Estimates from a network trained on simulations for possibly hypothetical materials (not simulated directly).

We ran ML-DFT-r2SCAN on Ag2Ni5Si4O14 in P-1 and found that its C11 is 222 GPa.
We ran ML-DFT-r2SCAN on Ba2Ra3Be10Si6Ge4O35 in Pmn21 and found that its C11 is 192 GPa.
We ran ML-r2SCAN+U on Sr2V(PO4)(P2O7) in #14 and found that its C11 is 129 GPa.
We ran ML-DFT-r2SCAN on TaNi4In3 in #166 and found that its C11 is 247 GPa.
When Ti5Mn4Ir in #123 is calculated with ML-DFT-r2SCAN, the C11 is 247 GPa.
When Te6Ir2PdPtSe6 in #148 is calculated with ML-DFT-r2SCAN, the C11 is 151 GPa.
We ran ML-DFT-r2SCAN on SrMgP2F14 in C2/c and found that its C11 is 59 GPa.
When CaPd3Si2 in #74 is calculated with ML-DFT-r2SCAN, the C11 is 202 GPa.